Crystal	Space group	Case	Functional	Ionization potential [eV]
(11-20)-oriented Zn₅SeS₄ surface	P3m1	-	ML-r2SCAN+rVV10	6.11
(1 0 -1)-oriented Y₆Ti₃Ge₂O₁₇ surface	P2₁	-	ML-DFT-r2SCAN	4.88
(1 0 2)-oriented SrGeN₂ surface	I-42d	-	ML-DFT-r2SCAN	3.69
(0001)-oriented CsAg₂GaF₆ surface	R-3	-	ML-DFT-r2SCAN	4.70
(1 0 0)-oriented RbSrBO₃ surface	P2₁3	-	ML-DFT-r2SCAN	3.85
(0 0 1)-oriented SnBrF surface	Pnma	-	ML-r2SCAN+rVV10	6.55
(0 1 0)-oriented Al(SH)Se surface	Cm	-	ML-DFT-r2SCAN	6.18
(1 0 1)-oriented CuNiO₂ surface	C2/m	-	ML-DFT-r2SCAN	4.78
Li2Nb3Cu3Mo3O20	P1	(1-13) surface	ML-DFT-r2SCAN	6.43
(1 0 0)-oriented LaPtO₂Br surface	Cmcm	-	ML-r2SCAN+rVV10	5.55
(2 1 0)-oriented MgRe₂N₄ surface	Pnnm	-	ML-DFT-r2SCAN	4.56
(01-12)-oriented ScCa₃As₃ surface	R3c	-	ML-DFT-r2SCAN	3.88
Mg3SbP	Pnma	(012) surface	ML-DFT-r2SCAN	4.31
(1 1 1)-oriented CsHgAlSe₃ surface	P2₁/c	-	ML-r2SCAN+rVV10	4.98
(1 0 -1)-oriented Ca₅MgO₆ surface	C2/m	-	ML-DFT-r2SCAN	4.34
(1 1 1)-oriented B₂O₃ surface	Ia-3	-	ML-DFT-r2SCAN	8.49
CsKZnGeO4	I-4	(110) surface	ML-r2SCAN+rVV10	4.03
Tl2Pt5S6	P21/c	(101) surface	ML-r2SCAN+rVV10	5.01
(1 0 1)-oriented K₄UO₅ surface	P-1	-	ML-DFT-r2SCAN	3.46
(0 1 0)-oriented Bi₃FeO₆ surface	Pc	-	ML-r2SCAN+rVV10	5.25
CaV8HgBi12O40	P-1	(111) surface	ML-DFT-r2SCAN	6.27
(11-20)-oriented AgIn₂SbSe₂ surface	P6₃cm	-	ML-r2SCAN+rVV10	5.20
(1 0 1)-oriented BaIn₂O₄ surface	P2₁/c	-	ML-r2SCAN+rVV10	5.17
(10-14)-oriented Mg₂TeS surface	R-3m	-	ML-r2SCAN+rVV10	4.61
(1 0 2)-oriented CaZnSiO₄ surface	Pnma	-	ML-r2SCAN+U	5.78
V3FeCo2Sn2O15	P-1	(001) surface	ML-r2SCAN+U	6.55
CaHfF6	Fm-3m	(100) surface	ML-DFT-r2SCAN	9.82
(0 0 1)-oriented MgRh₂O₄ surface	Pnma	-	ML-r2SCAN+U	5.29
(1 1 0)-oriented C₁₂H₆Li₂O₄ surface	P2₁/c	-	ML-r2SCAN+rVV10	5.57
Bi3GaTe6	P-1	(001) surface	ML-DFT-r2SCAN	5.30
(0001)-oriented MgGa₂Si₄C₆ surface	P-3m1	-	ML-DFT-r2SCAN	3.36
(10-110)-oriented BiOF surface	R-3m	-	ML-DFT-r2SCAN	6.13